ML estimates for possibly hypothetical materials (not calculations).

With ML-r2SCAN, we obtain for PtCu3In2 (space group C2/m, #12) an intraband plasma frequency of 5.72 eV.
Calculations on Ho2Ni2Cu (space group Immm, #71) with ML-r2SCAN yield an intraband plasma frequency of 3.87 eV.